ML estimates for real and hypothetical materials:

ML-r2SCAN meta-GGA predicts that amorphous Co89Al11 (remark: a learned potential made the glass) has a formation energy of 0.02 eV/atom.

ML-r2SCAN meta-GGA gives FeNiNb metallic glass (atomic ratio Fe:Ni:Nb = 62:25:13) (remark: a learned potential made the glass) a formation energy of 0.09 eV/atom.

ML-r2SCAN+rVV10 predicts that a-Ta–Al–O (23.8 at.% Ta, 6.7 at.% Al and 69.5 at.% O) (remark: a learned potential made the glass) has a formation energy of -3.06 eV/atom.

ML-r2SCAN+rVV10 predicts that amorphous Nb54Hf46 oxide (remark: a learned potential made the glass) has a formation energy of -3.22 eV/atom.

ML-r2SCAN+rVV10 gives amorphous Si52Hf48 oxide (remark: a learned potential made the glass) a formation energy of -3.28 eV/atom.

ML-r2SCAN+rVV10 gives a-GaTeS (atomic ratio Ga:Te:S = 32:64:4) (remark: a learned potential made the glass) a formation energy of -0.22 eV/atom.

ML-r2SCAN+rVV10 predicts that a-InGeSeS (atomic ratio In:Ge:Se:S = 24:33:5:38) (remark: a learned potential made the glass) has a formation energy of -0.29 eV/atom.

ML-r2SCAN+rVV10 predicts that a-GeAsS (atomic ratio Ge:As:S = 27:26:47) (remark: a learned potential made the glass) has a formation energy of -0.14 eV/atom.

ML-r2SCAN meta-GGA gives CoZrTaB metallic glass (atomic ratio Co:Zr:Ta:B = 63:11:5:21) (remark: a learned potential made the glass) a formation energy of -0.10 eV/atom.

ML-r2SCAN meta-GGA gives FeCoB metallic glass (atomic ratio Fe:Co:B = 41:33:26) (remark: a learned potential made the glass) a formation energy of -0.01 eV/atom.

ML-r2SCAN+rVV10 predicts that a-Si–Zr–Hf–La–O (12.6 at.% Si, 11.9 at.% Zr, 5.4 at.% Hf, 4.1 at.% La and 66 at.% O) (remark: a learned potential made the glass) has a formation energy of -3.42 eV/atom.

ML-r2SCAN+rVV10 gives a-GeSiSbSe (atomic ratio Ge:Si:Sb:Se = 5:10:27:58) (remark: a learned potential made the glass) a formation energy of -0.23 eV/atom.

ML-r2SCAN meta-GGA gives CaZrNiB metallic glass (atomic ratio Ca:Zr:Ni:B = 61:14:12:13) (remark: a learned potential made the glass) a formation energy of 0.02 eV/atom.

ML-r2SCAN+rVV10 predicts that a-Ti–Zr–Ba–O (20.7 at.% Ti, 11.2 at.% Zr, 2 at.% Ba and 66 at.% O) (remark: a learned potential made the glass) has a formation energy of -3.45 eV/atom.

ML-r2SCAN+rVV10 predicts that a-Si–B–O–N (31.1 at.% Si, 7.3 at.% B, 38.2 at.% O and 23.4 at.% N) (remark: a learned potential made the glass) has a formation energy of -2.07 eV/atom.

ML-r2SCAN+rVV10 gives amorphous Al65P21Ta14 oxide (remark: a learned potential made the glass) a formation energy of -3.00 eV/atom.

ML-r2SCAN+rVV10 gives a-Ge–Te–O (17 at.% Ge, 16.3 at.% Te and 66.7 at.% O) (remark: a learned potential made the glass) a formation energy of -1.41 eV/atom.

ML-r2SCAN+rVV10 gives amorphous Si83N7H10 at 2.344 g/cm³ (remark: a learned potential made the glass) a formation energy of 0.13 eV/atom.

ML-r2SCAN+rVV10 gives a-B–Ga–O–N (22.7 at.% B, 20.1 at.% Ga, 43.5 at.% O and 13.7 at.% N) (remark: a learned potential made the glass) a formation energy of -1.85 eV/atom.

ML-r2SCAN+rVV10 gives amorphous Sb15As15Ge30Se40 (remark: a learned potential made the glass) a formation energy of -0.06 eV/atom.

ML-r2SCAN+rVV10 predicts that a-SbTe (atomic ratio Sb:Te = 64:36) (remark: a learned potential made the glass) has a formation energy of 0.06 eV/atom.

ML-r2SCAN+rVV10 gives amorphous La52Sc33Co15 oxide (remark: a learned potential made the glass) a formation energy of -3.51 eV/atom.

ML-r2SCAN meta-GGA predicts that NiWB metallic glass (atomic ratio Ni:W:B = 60:14:26) (remark: a learned potential made the glass) has a formation energy of -0.06 eV/atom.

ML-r2SCAN+rVV10 gives a-Hf–Y–Zr–O–N (18.5 at.% Hf, 15.3 at.% Y, 6.4 at.% Zr, 33.5 at.% O and 26.3 at.% N) (remark: a learned potential made the glass) a formation energy of -2.84 eV/atom.